Neural-network predictions for possibly hypothetical materials (not first-principles results):

Q: What does ML-HSE06 + SOC give for the gallium arsenide/In₀.₁₂₅Al₀.₈₁₂₅Ga₀.₀₆₂₅P heterojunction grown on GaAs(110) (remark: this method failed a lab check)?
A: The hole barrier from the first layer into the second is 0.84 eV.

Task: estimate the ML-HSE06 + SOC result for the AlAsP (P fraction 0.9375)/ZnSeTe (Te fraction 0.3125) heterojunction grown on GaAs(110) (remark: this method failed a lab check).
Answer: hole barrier from the first layer into the second -0.41 eV

Task: estimate the ML-HSE06 + SOC result for the In₀.₃₁₂₅Ga₀.₆₈₇₅As₀.₇₅Sb₀.₂₅/InAlAs (In fraction 0.5625) heterojunction grown on In₀.₃₇₅Al₀.₆₂₅As(001) (remark: this method failed a lab check).
Answer: hole barrier from the first layer into the second 0.52 eV

Q: What does ML-HSE06 + SOC give for Si0.625Ge0.25Sn0.125/Si0.59375Ge0.40625 on Ge(001) (remark: this method failed a lab check)?
A: The hole barrier from the first layer into the second is 0.02 eV.